Estimated by a model fitted to DFT

We ran ML-predicted DFT (r2SCAN) on diffusion of the Y_Si-V_Si complex in 4H-SiC (1- charge state) and found that its migration barrier is 4.49 eV.
We ran ML-predicted DFT (r2SCAN) on interstitial vanadium diffusion in hexagonal La2O3 (3+ charge state) and found that its migration barrier is 1.62 eV.
When C migration by the vacancy mechanism in BeO in P63mc (wurtzite, on O's site, paired with a vacancy of O, charge 0) is calculated with ML-hybrid DFT (HSE06), the migration barrier is 3.17 eV.
We ran ML-predicted DFT (r2SCAN) on diffusion of the Cl_P-V_P complex in zinc-blende InP (1+ charge state) and found that its migration barrier is 2.22 eV.
When interstitial C (C_i) diffusion in corundum Al2O3 (neutral charge state) is calculated with surrogate DFT (r2SCAN), the migration barrier is 2.79 eV.
When interstitial Co (Co_i) diffusion in ordered zinc-blende InGaAs2 (3+ charge state) is calculated with surrogate DFT (r2SCAN), the migration barrier is 0.81 eV.
When interstitial Ru (Ru_i) diffusion in monoclinic HfO2 (4+ charge state) is calculated with surrogate DFT (r2SCAN), the migration barrier is 3.18 eV.
We ran estimated DFT (r2SCAN) on diffusion of the Sn_Zn-V_Zn complex in wurtzite ZnO (2- charge state) and found that its migration barrier is 1.27 eV.
We ran ML-estimated hybrid DFT (HSE06) on diffusion of the Ta_B-V_B complex in zinc-blende BAs (1- charge state) and found that its migration barrier is 3.82 eV.
We ran ML-DFT (r2SCAN) on interstitial Pt (Pt_i) diffusion in zinc-blende GaSb (neutral charge state) and found that its migration barrier is 0.56 eV.
When Mn migration by the interstitial mechanism in Sc2O3 in Ia-3 (bixbyite, charge +3) is calculated with estimated DFT (r2SCAN), the migration barrier is 1.26 eV.
We ran ML-DFT (r2SCAN) on interstitial Cr (Cr_i) diffusion in bulk 2H-WS2 (1+ charge state) and found that its migration barrier is 1.01 eV.
When diffusion of the C_O-V_O complex in zircon-type ZrSiO4 (2+ charge state) is calculated with estimated DFT (r2SCAN), the migration barrier is 2.33 eV.
We ran ML-DFT (r2SCAN) on B migration by the vacancy mechanism in Si in Fd-3m (diamond-cubic, on Si's site, paired with a vacancy of Si, charge +1) and found that its migration barrier is 2.15 eV.
When diffusion of the C_Sn-V_Sn complex in rutile SnO2 (4- charge state) is calculated with ML-DFT (r2SCAN), the migration barrier is 2.34 eV.
We ran ML-predicted DFT (r2SCAN) on interstitial Ga (Ga_i) diffusion in zinc-blende ZnTe (3+ charge state) and found that its migration barrier is 1.06 eV.